zinkosite (ZnSO4); ML-HSE06; n_max − n_min: 0.015
monoclinic V4Fe3Co10P12Ru3O6 (#12); ML-r2SCAN; worst-axis ρ0λ: 126 ×10⁻¹⁶ Ω m²
monoclinic EuTiIn3Ge4Ir (#8); ML-r2SCAN; longitudinal acoustic velocity: 4.03 km/s
ZnPo (Pca21); ML-r2SCAN shifted to the HSE06 gap; E_onset (direct absorption, α = 10/μm): 2.15 eV
tetragonal In8ZnY2 (#123); ML-r2SCAN; 13 component of the elastic stiffness tensor in Voigt notation: 47 GPa
monoclinic Ga3InMn8Na4Se16 (#13); ML-r2SCAN+rVV10; vibrational free energy at 298 K: -38 meV per atom
orthorhombic SrBiLiO4 (#74); ML-r2SCAN; hole effective mass along c: 3.6 m_0
tetragonal Zn2BiRu (#139); ML-r2SCAN; net spin moment: 0.000 Bohr magnetons per atom
SrAlSiN3 (P21); ML-r2SCAN; estimated direct-gap volume deformation potential aV: -0.66 eV
cubic CrRa2H6 (#225); ML-r2SCAN; daylight transmission at 10 nm thickness: 97 %
monoclinic NdNaBr4 (#13); ML-r2SCAN with spin–orbit coupling; SOC-induced spin-splitting parameter α (conduction band): 0.0000 eV Å
MoNi4O8 (P-1); ML-r2SCAN+U; magnetic polarization J: 0.023 T
MnAs2S4 (Fd-3m); ML-r2SCAN and HSE06; refr. index: 3.10
tetragonal Mn4CoSi4NiSe4 (#115); ML-r2SCAN; worst-axis ρ0λ: 255 ×10⁻¹⁶ Ω m²
monoclinic TaHfScMg2O8 (#5); ML-HSE06; net spin moment: 0.000 Bohr magnetons per atom
triclinic Gd2SiO4CN2 (#2); ML-r2SCAN shifted to the HSE06 gap; ideal PCE at 0.5 μm absorber thickness (direct transitions only): 0.0 %